{"formula": "AsCdPSn", "sg": "#24", "xc": "ML-r²SCAN+rVV10 shifted to the HSE06 gap", "α_dir(589 nm) [per μm]": 12.8}